Surrogate-model predictions

| crystal | theory | interface separation energy [J/m²] |
|---|---|---|
| Fm-3m Pd(110) on I-43d Cu15Si4(110) | estimated r2SCAN+rVV10 | 4.1 |
| C2/c Pd5B2(100) on P-421c Pd4S(110) | estimated r2SCAN+rVV10 | 3.4 |